YOF(0001)/RbNdO2(10-14) interface by ML-r2SCAN+rVV10 (remark: this method failed a lab check) => work of separation per unit area 0.54 J/m2